- amorphous Ge–Si–Te–Se (48 at.% Ge, 18 at.% Si, 11 at.% Te and 23 at.% Se): ML-r²SCAN with HSE06's shift (remark: a learned potential made the glass; this method failed a lab check) predicted Tauc gap 0.7 eV
- amorphous Ge11Si3Te77Se9: ML-r²SCAN with HSE06's shift (remark: a learned potential made the glass; this method failed a lab check) predicted Tauc gap 0.7 eV
- amorphous Ge–Te–Se (20 at.% Ge, 14 at.% Te and 66 at.% Se): ML-r²SCAN with HSE06's shift (remark: a learned potential made the glass; this method failed a lab check) predicted Tauc gap 1.4 eV
- amorphous Ti–Ge–As (73 at.% Ti, 20 at.% Ge and 7 at.% As): ML-r²SCAN with HSE06's shift (remark: a learned potential made the glass; this method failed a lab check) predicted Tauc gap 2.9 eV
- amorphous N83Ti10Ni7 oxide: ML-r²SCAN with HSE06's shift (remark: a learned potential made the glass; this method failed a lab check) predicted Tauc gap 4.0 eV
- amorphous Al0.52Sr0.27Hf0.21Ox: ML-r²SCAN with HSE06's shift (remark: a learned potential made the glass; this method failed a lab check) predicted Tauc gap 5.6 eV
- amorphous zinc tin indium oxide (Zn0.38Sn0.34In0.28O1.48): ML-r²SCAN with HSE06's shift (remark: a learned potential made the glass; this method failed a lab check) predicted Tauc gap 2.1 eV
- amorphous As–Te–Se (6 at.% As, 56 at.% Te and 38 at.% Se): ML-r²SCAN with HSE06's shift (remark: a learned potential made the glass; this method failed a lab check) predicted Tauc gap 0.7 eV
- amorphous Ti39Al32Ge23Si6 oxide: ML-r²SCAN with HSE06's shift (remark: a learned potential made the glass; this method failed a lab check) predicted Tauc gap 4.4 eV
- amorphous Ge–Se–S (15 at.% Ge, 48 at.% Se and 37 at.% S): ML-r²SCAN with HSE06's shift (remark: a learned potential made the glass; this method failed a lab check) predicted Tauc gap 1.9 eV
- amorphous Zn–Si–Te (29 at.% Zn, 15 at.% Si and 56 at.% Te): ML-r²SCAN with HSE06's shift (remark: a learned potential made the glass; this method failed a lab check) predicted Tauc gap 1.2 eV
- amorphous Ge28Sb33S39: ML-r²SCAN with HSE06's shift (remark: a learned potential made the glass; this method failed a lab check) predicted Tauc gap 0.6 eV
- amorphous Si60Zr31B9 oxynitride with 45% N: ML-r²SCAN with HSE06's shift (remark: a learned potential made the glass; this method failed a lab check) predicted Tauc gap 3.8 eV
- amorphous Zr0.48Si0.31Ba0.21Ox: ML-r²SCAN with HSE06's shift (remark: a learned potential made the glass; this method failed a lab check) predicted Tauc gap 5.5 eV
- amorphous silicon zirconium aluminum magnesium oxynitride (Si0.6Zr0.26Al0.07Mg0.07O1.197N0.465): ML-r²SCAN with HSE06's shift (remark: a learned potential made the glass; this method failed a lab check) predicted Tauc gap 4.1 eV
- amorphous W–Sb–S (59 at.% W, 37 at.% Sb and 4 at.% S): ML-r²SCAN with HSE06's shift (remark: a learned potential made the glass; this method failed a lab check) predicted Tauc gap 2.0 eV
- amorphous Mg0.39Ge0.32Si0.29Ox: ML-r²SCAN with HSE06's shift (remark: a learned potential made the glass; this method failed a lab check) predicted Tauc gap 4.8 eV
- amorphous Zn70Sc19Ag11 oxide: ML-r²SCAN with HSE06's shift (remark: a learned potential made the glass; this method failed a lab check) predicted Tauc gap 2.5 eV
- amorphous As41Ge21B38: ML-r²SCAN with HSE06's shift (remark: a learned potential made the glass; this method failed a lab check) predicted Tauc gap 1.4 eV
- amorphous Ti0.47La0.33Al0.2Ox: ML-r²SCAN with HSE06's shift (remark: a learned potential made the glass; this method failed a lab check) predicted Tauc gap 4.5 eV
- amorphous Ge–Si–Se (42 at.% Ge, 18 at.% Si and 40 at.% Se): ML-r²SCAN with HSE06's shift (remark: a learned potential made the glass; this method failed a lab check) predicted Tauc gap 0.9 eV
- amorphous Hf58Si31Zr11 oxynitride with 32% N: ML-r²SCAN with HSE06's shift (remark: a learned potential made the glass; this method failed a lab check) predicted Tauc gap 3.8 eV
- amorphous YTaOx (Y:Ta = 93:7): ML-r²SCAN with HSE06's shift (remark: a learned potential made the glass; this method failed a lab check) predicted Tauc gap 5.1 eV
- amorphous TeLaOx (Te:La = 89:11): ML-r²SCAN with HSE06's shift (remark: a learned potential made the glass; this method failed a lab check) predicted Tauc gap 3.6 eV
- amorphous Ge–As–Se (19 at.% Ge, 46 at.% As and 35 at.% Se): ML-r²SCAN with HSE06's shift (remark: a learned potential made the glass; this method failed a lab check) predicted Tauc gap 1.1 eV
- amorphous Nb67Ni33 oxide: ML-r²SCAN with HSE06's shift (remark: a learned potential made the glass; this method failed a lab check) predicted Tauc gap 4.1 eV
- amorphous Ta0.46Al0.32W0.22Ox: ML-r²SCAN with HSE06's shift (remark: a learned potential made the glass; this method failed a lab check) predicted Tauc gap 4.3 eV
- amorphous La–Se (26 at.% La and 74 at.% Se): ML-r²SCAN with HSE06's shift (remark: a learned potential made the glass; this method failed a lab check) predicted Tauc gap 1.9 eV
- amorphous germanium magnesium oxynitride (Ge0.94Mg0.06O1.011N0.619): ML-r²SCAN with HSE06's shift (remark: a learned potential made the glass; this method failed a lab check) predicted Tauc gap 3.4 eV
- amorphous Ti0.46Bi0.28Hf0.26Ox: ML-r²SCAN with HSE06's shift (remark: a learned potential made the glass; this method failed a lab check) predicted Tauc gap 3.8 eV
- amorphous Pb66N17Sc17 oxide: ML-r²SCAN with HSE06's shift (remark: a learned potential made the glass; this method failed a lab check) predicted Tauc gap 3.0 eV
- amorphous W67B23Si10 oxide: ML-r²SCAN with HSE06's shift (remark: a learned potential made the glass; this method failed a lab check) predicted Tauc gap 4.1 eV